# Output of a DFT surrogate for possibly hypothetical materials (not calculations)

Within ML-r2SCAN+rVV10, the In_Na + Na_In antisite pair in monoclinic NaInSb4 [No. 5] (charge: 0) is found to have a formation energy of a pair of neighbouring anti-site defects of 0.72 eV.
The Si_S + S_Si antisite pair in tetragonal silicon disulfide (SiS2) [No. 122] (charge: 0) was studied in ML-r2SCAN+rVV10, where its formation energy of a pair of neighbouring anti-site defects equals 5.50 eV.
The Fe_Rh + Rh_Fe antisite pair in cubic Fe3RhO [No. 221] (charge: 0) was studied in ML-r2SCAN, where its formation energy of a pair of neighbouring anti-site defects equals 0.77 eV.
Within ML-r2SCAN, Sn and Zn on each other's sites in Zn2Sn3 [Cmce] (charge: 0) is found to have a formation energy of a pair of neighbouring anti-site defects of 0.54 eV.
Within ML-r2SCAN+rVV10, the Nb_Ta + Ta_Nb antisite pair in trigonal Ta2NbTe6 [No. 162] (charge: 0) is found to have a formation energy of a pair of neighbouring anti-site defects of 0.13 eV.
Ga and Pd on each other's sites in LaNd2Ga3Pd [Pnma] (charge: 0) was studied in ML-r2SCAN, where its formation energy of a pair of neighbouring anti-site defects equals 0.34 eV.
Within ML-r2SCAN, the Ra_Ag + Ag_Ra antisite pair in orthorhombic RaAg2SnS4 [No. 40] (charge: 0) is found to have a formation energy of a pair of neighbouring anti-site defects of 1.79 eV.
Within ML-r2SCAN, Fe and Tb on each other's sites in TbFe2B2 [I4/mmm] (charge: 0) is found to have a formation energy of a pair of neighbouring anti-site defects of 5.82 eV.
Within ML-r2SCAN, Cr and N on each other's sites in Cr3Pt2N2 [P-3m1] (charge: 0) is found to have a formation energy of a pair of neighbouring anti-site defects of 6.51 eV.
Within ML-r2SCAN+rVV10, As and Cr on each other's sites in CrAsS [P213] (charge: 0) is found to have a formation energy of a pair of neighbouring anti-site defects of 4.13 eV.
Within ML-r2SCAN, Pt and Ba on each other's sites in Ba3Zr4SiPt2O17 [P3m1] (charge: 0) is found to have a formation energy of a pair of neighbouring anti-site defects of 4.68 eV.
Within ML-r2SCAN+U, the Ba_La + La_Ba antisite pair in tetragonal BaLaNi2O6 [No. 123] (charge: 0) is found to have a formation energy of a pair of neighbouring anti-site defects of 0.44 eV.